Estimates, from a fitted model

ML-estimated bandgap [electron volts]:
Zn$_3$CuGeS$_6$: 2.5
Mo$_{0.82}$W$_{0.18}$S$_{0.13}$Se$_{1.87}$: 1.6
YPrCuS3: 1.8
Cd$_3$As$_{0.4}$P$_{1.6}$: 0.41
Cu$_{1.96}$Zn$_{0.99}$Ge$_{0.28}$Si$_{0.222}$S$_{0.518}$Se$_4$: 1.4
Ba$_{3.88}$Mg$_{0.12}$NaAl$_5$Se$_{12}$: 3.2
Ba$_{1.75}$InGaPb$_{0.25}$O$_5$ (Imma, orthorhombic): 3.3
HAsO$_2$: 4.8
GdK$_3$La$_2$O$_6$: 5.0
CoNa2O4Si: 3.7
Hf$_{0.95}$Sn$_{0.05}$S$_2$: 1.9
MnFe(SO$_3$)$_2$: 3.4
CaSe$_{0.2}$S$_{0.8}$: 4.2
Be$_{0.8}$Ca$_{0.2}$ReH$_9$: 4.6
KMn$_3$H$_3$S$_2$O$_9$: 4.7
Te$_{0.9}$Se$_{0.1}$: 0.47